Properties predicted by machine learning for possibly hypothetical materials (not calculations):

Calculations on an a-Hf₂Tm₂O₇/3C-SiC stack with ML-r2SCAN with hybrid band edges (remark: a learned potential made the glass; this method failed a lab check; 4f levels left out) yield an electron injection barrier of 2.8 eV.
With ML-HSE06 with spin–orbit coupling, we obtain for the ZnTe₀.₆₈₇₅S₀.₃₁₂₅/In₀.₅₆₂₅Ga₀.₄₃₇₅As₀.₈₁₂₅P₀.₁₈₇₅ heterojunction on GaAs(001) (remark: this method failed a lab check) a VBO (ZnS₀.₃₁₂₅Te₀.₆₈₇₅ − In₀.₅₆₂₅Ga₀.₄₃₇₅As₀.₈₁₂₅P₀.₁₈₇₅) of -0.1 eV.
Calculations on the (001) surface of Ti4Si5As3 (C2) with ML-r²SCAN yield an adsorption energy E_ads of H at the r2SCAN level of -0.2 eV.
With ML-r2SCAN+rVV10 with HSE06 band edges, we obtain for 1L-Bi₂Te₃ supported on Ir(100) (remark: this method failed a lab check) an E_c − E_F at the interface of -0.5 eV.